Estimated by a model fitted to DFT

With ML-estimated HSE06, we obtain for interstitial Fe next to interstitial Fe in fluorite CeO2 a fixed-charge binding energy (q = +6) of -0.88 eV.
With ML-predicted HSE06, we obtain for N on O's site next to Y on Ga's site in β-Ga2O3 in C2/m a binding energy with the Fermi level at the host's own trapped hole's level of -0.77 eV.
With estimated HSE06, we obtain for a Ga atom occupying an Al site paired with Na at an Al site in wurtzite AlN in P63mc a binding energy at E_F = the valence band's top of 0.06 eV.
With ML-predicted HSE06, we obtain for the Mn_In-Si_In complex in InGaZnO4 in P2/m (an ordered alloy) a binding energy (positive if they attract) (Mn_In(0) + Si_In(+1) → Mn_In–Si_In(+1)) of 0.1 eV.
Calculations on Mo on the Ga sublattice and a single Ba atom replacing Ga on neighbouring sites in ZB GaAs with surrogate HSE06 yield a binding energy (positive if they attract) (Fermi level at the valence band's top) of 0.1 eV.
Calculations on the In_Zr substitutional defect adjacent to one Al atom in place of a host Zr atom in m-ZrO2 with ML-HSE06 yield a complex binding energy for total charge +1 of 1.46 eV.
Calculations on interstitial vanadium adjacent to a selenium substitutional on oxygen in A-type La₂O₃ with ML-HSE yield a binding energy of the complex (positive = bound) for Se(O)⁰ + vanadiumᵢ³⁺ → (Se(O)–vanadiumᵢ)³⁺ of 0.5 eV.
With ML-estimated HSE06, we obtain for a Zr_In substitution beside Ga at an In site in zinc-blende InP a pair binding energy (Ga_In(0) + Zr_In(+1) → Ga_In–Zr_In(+1)) of -0.01 eV.
Calculations on a nearest-neighbor pair of substitutional Sr on the Hf sublattice and Ba on the Hf site in monoclinic HfO2 with estimated HSE06 yield an energy released by the reaction Ba_Hf(0) + Sr_Hf(-2) → Ba_Hf–Sr_Hf(-2) of 1.03 eV.
Calculations on N on the C sublattice in the first coordination shell of one O atom in an interstitial position in diamond with estimated HSE06 yield an association energy for N_C(-1) + O_i(0) → N_C–O_i(-1) of 4.77 eV.
With estimated HSE06, we obtain for the Mg_Hf-Mg_Si pair in hafnon, HfSiO4 a binding energy when E_F lies at the valence band's top of 0.87 eV.
Calculations on an extra Ni atom between lattice sites and a single O interstitial side by side in diamond-cubic Ge in Fd-3m with surrogate HSE06 yield a binding energy with pair and constituents neutral of 0.37 eV.
With surrogate HSE06, we obtain for an O_N substitution paired with Zn on the Si site in β-Si3N4 a charge-conserving binding energy for O_N(+1) + Zn_Si(-1) → O_N–Zn_Si(0) of 1.57 eV.
With ML-HSE06, we obtain for S on O's site next to interstitial K in rutile TiO2 an association energy for S_O(+2) + K_i(+1) → S_O–K_i(+3) of -0.02 eV.
Calculations on a complex of Ag at a Si site and Ge at a Si site in α-quartz SiO2 with ML-predicted HSE06 yield a binding energy evaluated at mid-gap of 0.14 eV.
With ML-predicted HSE06, we obtain for the 1NN complex of Li on the Sn sublattice with N at a site normally held by O in litharge-type SnO a fixed-charge binding energy for Li_Sn(-1) + N_O(-1) + 2 h⁺ → Li_Sn–N_O(0) of 0.41 eV.
With ML-estimated HSE06, we obtain for a complex of Mo on the W sublattice and interstitial Cu at nearest-neighbour separation in 2H-WS2 a binding energy associated with Mo_W(0) + Cu_i(0) → Mo_W–Cu_i(0) of 0 eV.
With ML-HSE06, we obtain for As on the Al site next to C in place of one O atom in rhombohedral LaAlO3 an energy released by the reaction As_Al(+2) + C_O(+6) → As_Al–C_O(+8) of -2.01 eV.
Calculations on the Pt_Ge substitutional defect with one As atom in place of a host Si atom as its nearest neighbour in zinc-blende SiGe in F-43m (an ordered alloy) with surrogate HSE06 yield a defect-pair binding energy for As_Si(+1) + Pt_Ge(0) → As_Si–Pt_Ge(+1) of 0.42 eV.
With surrogate HSE06, we obtain for one Al atom in place of a host Zn atom as a nearest neighbour of interstitial Li in ZnTe in F-43m a binding energy (attraction positive) for Al_Zn(+1) + Li_i(+1) → Al_Zn–Li_i(+2) of -0.34 eV.
With ML-HSE06, we obtain for Ga substituting for N and a single Cu interstitial side by side in h-BN in P63/mmc a binding energy when E_F lies at mid-gap of 2 eV.
Calculations on the Sn_Si-Li_i complex in Si2N2O in Cmc21 with ML-HSE06 yield a binding energy (positive if they attract) (between neutral defects) of 1.79 eV.
Calculations on Nb on In's site next to interstitial Cu in bixbyite In2O3 with ML-estimated HSE06 yield a pair binding energy at total charge +2 of -0.33 eV.
Calculations on La on Hf's site next to Re on Zr's site in Hf0.5Zr0.5O2 in hafnia's polar orthorhombic form, with Hf and Zr in alternate (001) planes with ML-predicted HSE06 yield a binding energy of the pair in charge state +2 of 0.68 eV.